Rough figures, taken from calculations and perturbed at random

At the approximate DFT-HSE06 level, the Cl–F complex (Cl_C–Fᵢ) in 4H-carborundum (P6₃mc) shows a transition level above valence band (+1/0) of 2.44 eV.
At the approximate DFT-HSE06 level, the Al–Ti complex (AlZr–TiHf) in hafnium zirconate (HfZrO₄) (Pc) (ordered arrangement of the alloy atoms) (remark: the host may rearrange around Al_Zr–Ti_Hf(+1); the host may rearrange around Al_Zr–Ti_Hf(+2)) shows a transition level above valence band (+2/+1) of 0.48 eV.
According to approximate DFT-HSE06, the C–Sn complex (CAs–SnIn) in CuAu-type InGaAs₂ (ordered arrangement of the alloy atoms) has a binding energy (positive if they attract) (C_As(-1) + Sn_In(+1) → C_As–Sn_In(0)) of 0.6 eV.
According to approximate DFT-HSE06, the Zr–vacancy complex (ZrHf–VHf) in ferroelectric orthorhombic hafnium dioxide (remark: Zr_Hf–v_Hf(0) has rearranged away from the named sites; the host may rearrange around Zr_Hf–v_Hf(0); the host may rearrange around Zr_Hf–v_Hf(-1); Zr_Hf–v_Hf can rearrange into a lower defect) has a transition level below conduction band (0/-1) of 4.29 eV.
At the approximate DFT-HSE06 level, C on B's site next to interstitial H in h-BN (P63/mmc) shows a binding energy (positive if they attract) (C_B(+1) + H_i(+1) → C_B–H_i(+2)) of -0.66 eV.
According to approximate DFT-HSE06, a vacancy of Si next to interstitial H in alpha-quartz SiO2 (P3221) (remark: v_Si–H_i(-1) may not be converged) has a binding energy (positive if they attract) (Fermi level at mid-gap) of 4.01 eV.
According to approximate DFT-HSE06, C on N's site next to P on Si's site in Si2N2O (Cmc21) has a transition level above valence band (+1/0) of 1.49 eV.
At the approximate DFT-HSE06 level, Ge migration by the interstitial mechanism in GaN (P63mc) (wurtzite, charge +2) shows a migration barrier (within the (0 0 1) plane) of 0.71 eV.
According to approximate DFT-r2SCAN, P migration by the interstitial mechanism in MgO (Fm-3m) (rock-salt, charge +3) has a migration barrier (in all three dimensions) of 1.53 eV.
According to approximate DFT-HSE06, La on Al's site next to interstitial Cu in alpha-Al2O3 (R-3c) (remark: La_Al–Cu_i(+4) may not be converged) has a transition level below conduction band (+4/+3) of 7.76 eV.
At the approximate DFT-HSE06 level, B on Ga's site next to a vacancy of As in zinc-blende GaAs (F-43m) (remark: B_Ga–v_As can rearrange into a lower defect; v_As can rearrange into a lower defect) shows a binding energy (positive if they attract) (B_Ga(0) + v_As(+1) → B_Ga–v_As(+1)) of 0.53 eV.
At the approximate DFT-HSE06 level, the Zn–Cr complex (Zn_Si–Crᵢ) in c-elemental silicon shows a binding energy (positive if they attract) (between neutral defects) of 2.59 eV.